# Surrogate-model predictions

Compound & Symmetry & System & Method & Remark & Result \\
\hline
OsRu₂Re₃B₉ & #160 & - & ML-r²SCAN & - & Drude plasma frequency 3.92 eV \\
BeSeO₄ (beryllium selenate) & #63 & lithium dopant on a beryllium site & ML-r2SCAN with HSE06 band edges & further charges may be stable & (0/-) thermodynamic transition level above the valence band edge 1.65 eV \\
Tl3Ce2ScS6 & C2/m & at 300 K & ML-r2SCAN+rVV10 & - & κ_lat without phonon-isotope scattering 1.30 W/mK \\
K2Ba3Ca5B6N12 & R-3m & (01-12) surface & ML-r²SCAN & - & E_vac − E_VBM 2.61 eV \\